Y2Ni3PtGa2 (P3m1) by ML-r2SCAN => resistivity ρ at 300 K 21 μΩ cm
amorphous Hf53Al40Zr7 oxynitride with 28% N by ML-r2SCAN+rVV10 (remark: a learned potential made the glass) => E_form -2.9 eV per atom
(010)-oriented ZrTa6TiN12 surface (P1) by ML-r2SCAN => surface energy γ 1.4 J m-2
(001)-oriented CuCdCrTe3 surface (I-42d) by ML-r2SCAN+rVV10 => surface energy γ 0.5 J m-2